Approximate values from a learned model (not simulated directly)

K4FeTe3 (Cc, #9), (010) slab | ML-r²SCAN | surface energy γ 0.21 J/m²